Surrogate-model predictions for known or invented materials

WMoBa₆O₁₂(101̄) surface (space group P1̄, no. 2), from the bulk band edges by ML-hybrid DFT (HSE06) -> E_vac − E_VBM 4.62 eV
NiAsO₃(101̄) surface (space group P1̄, no. 2), from the bulk band edges by ML-hybrid DFT (HSE06) -> E_vac − E_VBM 7.13 eV
Li₄Be₃P₃O₁₂Br(110) surface (space group P4̄3n, no. 218), from the bulk band edges by ML-hybrid DFT (HSE06) -> E_vac − E_VBM 8.79 eV
Ba2MgTeO6 (space group Fm-3m), (110) surface, from the bulk band edges by ML-DFT (r2SCAN) -> E_vac − E_VBM 6.50 eV
CrZn₂O₄(110) surface (space group Fd3̄m, no. 227), from the bulk band edges by ML-hybrid DFT (HSE06) -> E_vac − E_VBM 7.01 eV
V₂FeO₆(010) surface (space group C2/m, no. 12), from the bulk band edges by ML-r²SCAN+U -> E_vac − E_VBM 6.26 eV
Ag₃Tl₃Sr₂S₁₂(100) surface (space group P2₁, no. 4), from the bulk band edges by ML-DFT (r2SCAN) -> E_vac − E_VBM 4.84 eV
Al₆C₅(101) surface (space group C2/m, no. 12), from the bulk band edges by ML-hybrid DFT (HSE06) -> E_vac − E_VBM 4.36 eV